- Mo(110) coating on Al-terminated LiAlO2(101) (γ-LiAlO2 type): ML-r2SCAN+rVV10 with HSE06 band edges Φ_Bn 2.8 eV
- a-ZrO2 with a BeRu overlayer: ML-r²SCAN (remark: a learned potential made the glass) unrelaxed W_ad 3.0 J/m^2
- tetragonal Os6CuNb3Zr2 [P4_2/mmc]: ML-r²SCAN shear elastic modulus 108 GPa
- rhombohedral TaCu3TeO3 [R3m]: ML-r²SCAN (remark: without LO-TO splitting) highest-frequency Γ mode without LO–TO splitting 755 cm⁻¹